formula, space group, functional, result
Ca2GaSbO6, P21/c, ML-HSE06, electronic permittivity 3.73
Cd4Mg3Fr2Se2O6, "P1, #1", ML-r2SCAN and r2SCAN+rVV10, electronic permittivity 4.16
NiTa2S6, "P-31m, #162", ML-HSE06, electronic permittivity 12.9
YLa3Te6, "R3, #146", ML-r2SCANh, electronic permittivity 7.15
HfLuBa2HO5, "Pma2, #28", ML-r2SCAN, electronic permittivity by r2SCAN 4.19
ScAlTe3, Cmc21, ML-r2SCAN and r2SCAN+rVV10, electronic permittivity 8.4
NaLiB6O10, P-1, ML-r2SCAN, electronic permittivity 2.37
C9H13NO5, "P-1, #2", ML-r2SCAN, electronic permittivity 2.62
Sn2SrGeTe4, "Pmn21, #31", "ML-HSE06, on the structure from r2SCAN+rVV10", electronic permittivity in HSE06 18.5
WTaCa2O6, "R3, #146", ML-HSE06, electronic permittivity 5.25
C13H14O2CoN2, "Imm2, #44", ML-HSE06, electronic permittivity 2.82
Li2UTe2O10, C2/m, ML-r2SCAN, electronic permittivity 3.87